# Values estimated by a neural network for known or invented materials (not first-principles results)

ML-r²SCAN gives V3Nb6S2 (P-3, No. 147) a shear modulus of 70 GPa.